Estimated by a model fitted to DFT

Crystal	Symmetry	Case	Method	Result
gallium nitride (GaN)	-	complex of substitutional La on the Ga site and substitutional Cd on the Ga site	ML-HSE06	complex binding energy for neutral defects (positive means attraction) 0.33 eV
silicon (Si)	-	Pd–vacancy pair	ML-predicted HSE06	complex binding energy for p-type limit, EF = Ev (positive means attraction) 1.71 eV
rutile titanium dioxide	-	complex of substitutional Si on the Ti site and substitutional Fe on the Ti site	ML-HSE06	complex binding energy for Fe(Ti)^{+1} + Si(Ti)^{+1} ⇌ (Fe(Ti)-Si(Ti))^{+2} (positive means attraction) 0.16 eV
monoclinic HfO2	P21/c	Nb on Hf's site next to Te on O's site	surrogate HSE06	complex binding energy for Nb(Hf)^{-1} + Te(O)^{0} ⇌ (Nb(Hf)-Te(O))^{-1} (positive means attraction) 0.83 eV
aluminum nitride (AlN)	-	complex of O in an interstitial position and substitutional Li on the Al site	surrogate HSE06	complex binding energy for neutral defects (positive means attraction) 1.67 eV
h-BN	P63/mmc	Hf on B's site next to interstitial H	estimated HSE06	complex binding energy for p-type limit, EF = Ev (positive means attraction) 0.02 eV
2H-tungsten disulfide	P6_3/mmc, No. 194	complex of Cu in an interstitial position and a vacant S site	ML-estimated HSE06	complex binding energy for EF = Ev + Eg/2 (positive means attraction) 1.27 eV
alpha-aluminum oxide	R-3c, No. 167	complex of substitutional Lu on the Al site and substitutional Ca on the Al site	ML-predicted HSE06	complex binding energy for neutral defects (positive means attraction) 0.28 eV
zinc-blende InP	F-43m	Cl on P's site next to interstitial Na	ML-predicted HSE06	complex binding energy for Cl(P)^{0} + Na(i)^{+1} ⇌ (Cl(P)-Na(i))^{+1} (positive means attraction) 0.14 eV
tetragonal germania	-	complex of substitutional Y on the Ge site and substitutional Si on the Ge site	surrogate HSE06	complex binding energy for Si(Ge)^{0} + Y(Ge)^{0} ⇌ (Si(Ge)-Y(Ge))^{0} (positive means attraction) 0.32 eV
magnesium oxide (MgO)	-	complex of C in an interstitial position and substitutional Ca on the Mg site	ML-estimated HSE06	complex binding energy for Ca(Mg)^{0} + C(i)^{+1} ⇌ (Ca(Mg)-C(i))^{+1} (positive means attraction) 0.17 eV
cubic boron arsenide	-	complex of a vacant As site and substitutional Zr on the B site	ML-HSE06	complex binding energy for Zr(B)^{+1} + Va(As)^{+1} ⇌ (Zr(B)-Va(As))^{+2} (positive means attraction) 1.1 eV
ordered Hf0.5Zr0.5O2	Pc, No. 7	complex of substitutional Zn on the Zr site and substitutional S on the O site, chemically ordered alloy	ML-estimated HSE06	complex binding energy for S(O)^{+4} + Zn(Zr)^{0} ⇌ (S(O)-Zn(Zr))^{+4} (positive means attraction) 4.6 eV
4H-silicon carbide	-	complex of substitutional vanadium on the Si site and substitutional Ag on the Si site	surrogate HSE06	complex binding energy for Ag(Si)^{-2} + vanadium(Si)^{-1} ⇌ (Ag(Si)-vanadium(Si))^{-3} (positive means attraction) 0.13 eV
monoclinic gallium(III) oxide	-	complex of a native O interstitial and substitutional Na on the Ga site	estimated HSE06	complex binding energy for Na(Ga)^{-2} + O(i)^{+1} ⇌ (Na(Ga)-O(i))^{-1} (positive means attraction) 1.72 eV
bixbyite indium(III) oxide	-	complex of substitutional Sn on the In site and substitutional Cl on the O site	ML-predicted HSE06	complex binding energy for neutral defects (positive means attraction) -0.67 eV
hexagonal lanthana	P-3m1, No. 164	complex of substitutional Ca on the La site and substitutional Al on the La site	ML-HSE06	complex binding energy for neutral defects (positive means attraction) 0.32 eV
cubic yttria	Ia-3, No. 206	complex of substitutional Mg on the Y site and substitutional Ga on the O site	estimated HSE06	complex binding energy for Ga(O)^{-1} + Mg(Y)^{-1} ⇌ (Ga(O)-Mg(Y))^{-2} (positive means attraction) 0.29 eV
wurtzite beryllium oxide	P6_3mc, No. 186	complex of substitutional Ti on the Be site and substitutional B on the Be site	ML-HSE06	complex binding energy for B(Be)^{-3} + Ti(Be)^{0} ⇌ (B(Be)-Ti(Be))^{-3} (positive means attraction) 1.87 eV
disilicon dinitride oxide (Si2N2O)	Cmc2_1, No. 36	complex of a vacant O site and substitutional Sr on the Si site	ML-predicted HSE06	complex binding energy for Sr(Si)^{-2} + Va(O)^{0} ⇌ (Sr(Si)-Va(O))^{-2} (positive means attraction) 1.6 eV
wurtzite ZnO	P63mc	Ga on Zn's site next to Nb on Zn's site	ML-estimated HSE06	complex binding energy for Ga(Zn)^{+1} + Nb(Zn)^{+1} ⇌ (Ga(Zn)-Nb(Zn))^{+2} (positive means attraction) -0.46 eV
monoclinic zirconium dioxide	P2_1/c, No. 14	complex of substitutional Ca on the Zr site and substitutional As on the Zr site	ML-HSE06	complex binding energy for As(Zr)^{-1} + Ca(Zr)^{-2} ⇌ (As(Zr)-Ca(Zr))^{-3} (positive means attraction) -0.02 eV
zircon-type hafnium silicate	-	complex of Cl in an interstitial position and substitutional La on the Hf site	surrogate HSE06	complex binding energy for EF = Ev + Eg/2 (positive means attraction) 0.58 eV
cuprite (copper(I) oxide)	-	complex of substitutional Ga on the Cu site and substitutional Fe on the Cu site	ML-estimated HSE06	complex binding energy for Fe(Cu)^{0} + Ga(Cu)^{+1} ⇌ (Fe(Cu)-Ga(Cu))^{+1} (positive means attraction) 0.29 eV
rutile tin dioxide	P4_2/mnm, No. 136	complex of substitutional Ti on the Sn site and substitutional In on the Sn site	estimated HSE06	complex binding energy for In(Sn)^{0} + Ti(Sn)^{+1} ⇌ (In(Sn)-Ti(Sn))^{+1} (positive means attraction) 0.62 eV
C	Fd-3m	Sb on C's site next to interstitial O	ML-predicted HSE06	complex binding energy for neutral defects (positive means attraction) 0.95 eV
2H-tungsten diselenide	P6_3/mmc, No. 194	complex of substitutional K on the W site and substitutional As on the W site	ML-predicted HSE06	complex binding energy for As(W)^{-1} + K(W)^{0} ⇌ (As(W)-K(W))^{-1} (positive means attraction) 1.02 eV
germanium (Ge)	-	complex of Na in an interstitial position and a P substitutional	ML-HSE06	complex binding energy for neutral defects (positive means attraction) 0.09 eV
zinc blende Si0.5Ge0.5	-	complex of substitutional N on the Si site and substitutional C on the Si site, chemically ordered alloy	surrogate HSE06	complex binding energy for EF = Ev + Eg/2 (positive means attraction) 0.17 eV